Machine-learning estimates for possibly hypothetical materials (not first-principles results):

Crystal; Symmetry; Theory; Remark; Result
film of RuZn₃ on AlGaN₂(0001̄); -; ML-DFT-r2SCAN; -; interfacial energy 1.75 J/m^2
CdFeBi7W7O32; Cmcm; ML-DFT-HSE06; -; predicted band gap 0.87 eV
triclinic FeSi₃P₅; P1, No. 1; ML-DFT-r2SCAN; without LO-TO splitting; highest Γ-point phonon frequency 520 1/cm
Pbcn BiVO4(010) on Pca21 Bi2MoO6(100); -; ML-r²SCAN+rVV10 with HSE06 band edges; -; valence-band edge of BiVO₄ above that of Bi₂MoO₆ -0.10 eV